These calculated values have been blurred a little, so none is exact

compound & system & functional & remark & transition level ε(+1/0) measured from the VBM [eV] \\
\hline
monoclinic HfO2 & (C_O + C_O) complex & approximate HSE06 hybrid DFT & a level of C_O–C_O may be missing & 3.55 \\